Estimates, from a fitted model

compound | ML-estimated T_m [K]
Ba6PtO8 = 1800
Ba2Te3 = 1400
PtPb2 = 910
Mg3MnAu = 990
MnInCrTe4 = 1100
Rb3La2Cl9 = 940
Pt0.08Mg1.92Pb = 840
Cd2Pd3Se2 = 1100